Approximate values: calculated results with some random noise added.

If approximate HSE is used for the Al–Ta complex (Al_{Hf}–Ta_{Hf}) in ferroelectric orthorhombic HfO2 (remark: some electrons of Al_Hf–Ta_Hf(-4) may be the host's own; Al_Hf–Ta_Hf(-4) may not be converged; some electrons of Al_Hf–Ta_Hf(-5) may be the host's own; Al_Hf–Ta_Hf(-5) may not be converged), the resulting (4−/5−) CTL above the VBM is 5.43 eV.
What does approximate r2SCAN+rVV10 with HSE06 band edges give for the band offset VBM(ScAlN2) − VBM(AgSbF6) of Pmc21 ScAlN2(110) [wurtzite (10-10)] on Ia-3 AgSbF6(110)? 1.42 eV.
As for Ge on (001)-oriented Si0.25Ge0.75 with Pb occupying Ge or Si lattice sites at the interface (impurity sheet density 1.59×10¹⁴ cm⁻²) (remark: the alloy is an ordered stand-in), the E(Ge site, 1st atomic layer of Ge) − E(main interface site) with approximate r²SCAN comes out at about -0.03 eV.
Note on Mg substituting for Al, Ga or In at the In0.5Al0.5P/In0.5Ga0.5P(001) interface (impurity sheet density 0.78×10¹⁴ cm⁻²): interfacial segregation energy relative to bulk In0.5Al0.5P with approximate r²SCAN is about -0.11 eV.
For P4/nmm SnO(001) on F-43m SiC(100), the approximate r2SCAN+rVV10 with HSE06 band edges band offset CBM(SnO) − CBM(SiC) is about -0.24 eV.
Approximate r2SCAN+rVV10 with HSE06 band edges predicts the band offset VBM(SnSe2) − VBM(InOBr) for monolayer InOBr stacked on monolayer SnSe2 (remark: this method failed a lab check: barrier for holes) to be 1.34 eV.
The n-type SBH for YAg on Si(111) (remark: this method failed its lab check), according to approximate r2SCAN with HSE06 band edges, is -0.07 eV.
As for NbSi2 on InGaAs2(001) (remark: this method failed a lab check: a barrier's change between two contacts on one III–V crystal; this method failed a lab check: a barrier's change between two nitrides or other such compounds on Si or Ge), the n-type SBH with approximate r2SCAN with HSE06 band edges comes out at 0.1 eV.
In this work, the n-type SBH for ZrNi2Ga on Ge(110) (remark: this method failed its lab check) at the approximate r2SCAN with HSE06 band edges level is about 0.72 eV.
The entry for a Σ5(310) boundary in copper with S occupying interstice 1 and O occupying interstice 2 records the approximate r2SCAN (VASP, on a learned potential's structure, coarse mesh) average segregation energy per defect as -1.37 eV.
System: cubic HoTe(100) on tetragonal Ga2Te5(121) (remark: this method failed a lab check: a barrier's change between two metals on one substrate; 4f levels left out); functional: approximate r2SCAN+rVV10 with HSE06 band edges; n-type SBH: -0.13 eV.
Approximate r²SCAN dopant–vacancy binding energy (positive for a bound pair) for the Cr–vacancy pair moving on the Rh sublattice in Rh: -0.12 eV.
Turning to interstitial Cu at the AlAs/GaAs(001) interface (impurity sheet density 1.56×10¹⁴ cm⁻²), the approximate HSE interfacial interstitial energy relative to the main interface site amounts to 0.0 eV.
For the Ga–vacancy pair moving on the Au sublattice in Au, we find the approximate r²SCAN dopant–vacancy binding energy (positive for a bound pair) to be 0.17 eV.
